Estimates, from a fitted model

For each compound: ML-estimated static dielectric constant; ML-estimated fundamental band gap [eV]; ML-estimated thermal conductivity [W/(cm K)]
Bi1.985Ni0.015S3, 78 1.22 0.0082
TbGeSbO6, 12.0 4.48 0.072
ZnGeSb2, 16.8 0.54 0.074
NaNd2TaO6, 22.0 4.46 0.0184
SmAlS3, 18.3 2.76 0.0131
Ba3In2As4, 18.5 0.85 0.0109
Ba2Tb0.85Ho0.15TaCe0.018O6.04, 35.4 4.36 0.0251
Ti0.25V0.15Zr0.1Hf0.25Sn0.25O2, 44.2 2.58 0.0265
La2.1Sc0.9Co2O6.95, 25.3 1.86 0.0286
HoSc0.97Gd0.03O3, 24.2 5.90 0.0252
Rb3Sb2Cl9, 12.9 2.80 0.0050
Ca0.98Sr0.02MnO3, 40.2 1.50 0.0324
CeNa8O6, 10.4 3.31 0.0356
SrZr0.998Bi0.002O3, 35.2 5.49 0.051
ZnBi2O4, 23.6 2.55 0.0160
DyO3, 11.7 4.07 0.0277
LuScO3, 24.1 5.90 0.0333
Sr4NdTa2B3O15, 19.1 4.52 0.0149
Li3YSi2S7, 10.4 3.62 0.0133
GaMn2O10Pr2Sc, 22.5 2.03 0.0199
Lu6Pt2S11, 14.7 1.71 0.0292
KCe3Br10, 8.6 3.65 0.0063
RbP2NO7 [P21/c, #14], 5.6 3.54 0.0174
Rb3K(WO4)2 [P-3m1, #164], 6.5 5.58 0.0120
Sr3Hf5O13, 17.7 5.28 0.0363
Y2Ti2SiO9, 22.0 3.59 0.0244
CaTi2PbO6, 406 3.39 0.0233
Ca2Ge2MgO7, 12.8 5.49 0.0235
Li3H4C5N7, 4.63 4.24 0.0327
Ba1.3Sr0.7HoNbCe0.018O6.04, 36.2 3.83 0.0186
Gd2MnFeO6, 21.5 1.25 0.0274
RuBr2.4Te0.6, 8.2 0.77 0.0137